Estimated by a model fitted to DFT

When the nearest-neighbour pair of P substituting for Zr and an extra Cr atom between lattice sites in monoclinic ZrO2 (P21/c) is calculated with ML-predicted HSE06 (remark: shallow levels aren't counted), the energy of the +4/+3 transition above the valence band top is 1.66 eV. We ran estimated HSE06 on a nearest-neighbor pair of Hf on the Ga site and As substituting for Ga in wurtzite GaN (remark: shallow levels aren't counted) and found that its ε(+3/+1) − E_V is 1.88 eV. When B on Si's site next to Be on Si's site in 3C-SiC (F-43m) is calculated with ML-estimated HSE06 (remark: shallow levels aren't counted), the transition level above valence band (-1/-2) is 1.18 eV. When Ta replacing a Hf atom paired with a K atom at an interstitial site in monoclinic HfO2 is calculated with surrogate HSE06 (remark: shallow levels aren't counted), the position of the 0/-1 level above the VBM is 5.65 eV. When substitutional zinc on the silicon sublattice paired with the oxygen vacancy in low quartz (SiO2) is calculated with estimated HSE06, the defect-pair binding energy for Zn_Si(-1) + v_O(0) → Zn_Si–v_O(-1) is 3.25 eV. We ran surrogate HSE06 on a Br_N substitution paired with nitrogen replacing a boron atom in h-BN and found that its energy lowering upon pairing, Br_N(0) + N_B(-1) → Br_N–N_B(-1) is 3.17 eV. We ran ML-predicted HSE06 on Al at a Ga site next to P in place of one O atom in beta-Ga2O3 and found that its energy lowering upon pairing, Al_Ga(0) + P_O(+5) → Al_Ga–P_O(+5) is 0.08 eV. We ran surrogate HSE06 on one Mn atom in an interstitial position and interstitial Na side by side in diamond cubic Si (Fd-3m) and found that its binding energy for E_F pinned at the conduction band's bottom is 0.35 eV. We ran ML-predicted HSE06 on the Ti_Mo-Fe_i pair in 2H-MoS2 (P63/mmc) (remark: shallow levels aren't counted) and found that its transition level above valence band (0/-1) is 1.12 eV. We ran ML-HSE06 on a complex of In substituting for Zn and P substituting for Zn in wurtzite ZnO and found that its stabilization energy of the pair in In_Zn(+1) + P_Zn(+1) → In_Zn–P_Zn(+2) is -0.25 eV. When the Na_Al-Ti_Al pair in α-Al2O3 is calculated with estimated HSE06, the binding energy (positive if they attract) (Na_Al(-2) + Ti_Al(0) → Na_Al–Ti_Al(-2)) is 0.2 eV. We ran ML-HSE06 on the Mo-on-In substitution immediately neighbouring Mo substituting for In in cubic In2O3 and found that its Fermi-level-dependent binding energy at the conduction band's bottom is -0.67 eV. When substitutional B on the Hf site as a nearest neighbour of a single Ni interstitial in zircon-type HfSiO4 is calculated with surrogate HSE06 (remark: shallow levels aren't counted), the location of ε(+3/+2) above the valence band edge is 0.25 eV.